Approximate values from a learned model for possibly hypothetical materials

Formula & Symmetry & Case & Functional & Remark & Result \\
\hline
perrierite-type Sr$_4$Ti$_5$Si$_4$O$_{22}$ & No. 12 & - & ML-HSE06 & - & estimated bandgap energy 3.88 eV \\
Ca$_6$NbO$_8$ & No. 74 & - & ML-r2SCAN+U & - & elastic shear modulus 70 GPa \\
Ta$_5$Be$_4$C$_4$ & No. 5 & (30$\bar{1}$)-oriented surface & ML-r2SCAN & - & work function 4.16 eV \\
amorphous Si54B22Hf17Cu7 oxide & - & - & ML-r2SCAN+rVV10 & a learned potential made the glass & gravimetric density 3.41 g cm⁻³ \\